Estimates for ideal, clean interfaces

At the ML-estimated r2SCAN+rVV10 level, anatase-structured titanium dioxide (001) covered by zirconium (0001) (remark: this method failed a lab check: a work of adhesion's change between two substrates) shows an interfacial work of separation of 2.81 J m⁻².
According to ML-estimated r2SCAN+rVV10, CuPd(110) on C-ended WC(0001) (tungsten carbide structure) (remark: this method has passed no lab check, and failed one on pairs that react) has an interfacial work of separation of 4.38 J m⁻².
According to ML-estimated r2SCAN+rVV10, orthorhombic YGe3 (010)/tetragonal barium orthoplumbate (110) (remark: this method failed a lab check: work of separation) has an interfacial work of separation of 3 J m⁻².
At the ML-estimated r2SCAN+rVV10 level, tetragonal tungsten disilicide (001)/silica (100) (I-42d) (remark: this method failed a lab check: work of separation) shows an interfacial work of separation of 2.31 J m⁻².
According to ML-estimated r2SCAN+rVV10, hexagonal yttrium disilicide (10-10)/hexagonal manganese arsenide (10-10) has an interfacial work of separation of 1.5 J m⁻².
At the ML-estimated r2SCAN+rVV10 level, lanthanum indate (001) covered by copper (001) (remark: this method failed a lab check: a work of adhesion's change between two substrates) shows an interfacial work of separation of 1.52 J m⁻².
According to ML-estimated r2SCAN+rVV10, Fm-3m Rh(100) on P63/mmc Ti2GaC(0001) has an interfacial work of separation of 6.42 J m⁻².
According to ML-estimated r2SCAN+rVV10, cubic niobium nitride (100)/defect chalcopyrite zinc aluminum telluride (100) (remark: this method failed a lab check: work of separation) has an interfacial work of separation of 0.6 J m⁻².
According to ML-estimated r2SCAN+rVV10, monoclinic Ta2Se3 (10-1)/monoclinic tantalum diantimonide (001) has an interfacial work of separation of 1.22 J m⁻².
At the ML-estimated r2SCAN+rVV10 level, hexagonal tantalum disilicide (10-11)/cubic LaPt2 (111) shows an interfacial work of separation of 3.32 J m⁻².
According to ML-estimated r2SCAN+rVV10, orthorhombic dinickel silicide (101)/rhombohedral potassium lanthanum sulfide (0001) (remark: this method failed a lab check: work of separation) has an interfacial work of separation of 0.46 J m⁻².
At the ML-estimated r2SCAN+rVV10 level, L12 ThRh3 (100)/face-centered cubic silver (110) shows an interfacial work of separation of 2.52 J m⁻².
According to ML-estimated r2SCAN+rVV10, monoclinic Nb2Se (001)/body-centered cubic molybdenum (110) has an interfacial work of separation of 2.64 J m⁻².
According to ML-estimated r2SCAN+rVV10, hexagonal tungsten carbide (11-20)/inverse perovskite Ti3InN (100) has an interfacial work of separation of 4.26 J m⁻².
According to ML-estimated r2SCAN+rVV10, Pm-3m NiAl(110) on R-3m BaTiF6(10-10) (remark: this method failed a lab check: work of separation) has an interfacial work of separation of 0.37 J m⁻².
According to ML-estimated r2SCAN+rVV10, antifluorite potassium sulfide (111)/trigonal CaMg2As2 (10-11) has an interfacial work of separation of 0.39 J m⁻².
At the ML-estimated r2SCAN+rVV10 level, cubic Ca3BiN (110)/cubic perovskite potassium magnesium hydride (110) shows an interfacial work of separation of 0.67 J m⁻².
At the ML-estimated r2SCAN+rVV10 level, hexagonal zirconium (10-11)/D88 pentatitanium trisilicide (10-10) shows an interfacial work of separation of 3.98 J m⁻².
According to ML-estimated r2SCAN+rVV10, face-centered cubic silver (110)/cubic ScPt (111) has an interfacial work of separation of 2.45 J m⁻².
According to ML-estimated r2SCAN+rVV10, orthorhombic BaAg2 (011)/tetragonal Ti5Si4 (100) has an interfacial work of separation of 1.68 J m⁻².
According to ML-estimated r2SCAN+rVV10, orthorhombic perovskite SrNbO3 (010)/cubic iron(II,III) oxide (100) has an interfacial work of separation of 2.91 J m⁻².
At the ML-estimated r2SCAN+rVV10 level, barium sulfate (100) covered by AgMg (110) (remark: this method failed a lab check: a work of adhesion's change between two substrates) shows an interfacial work of separation of 0.63 J m⁻².
At the ML-estimated r2SCAN+rVV10 level, P4132 Mo3Al2C(110) on P6/mmm YB2(11-20) shows an interfacial work of separation of 3.75 J m⁻².
At the ML-estimated r2SCAN+rVV10 level, tetragonal tantalum dioxide (100)/body-centered cubic lithium (110) shows an interfacial work of separation of 1.38 J m⁻².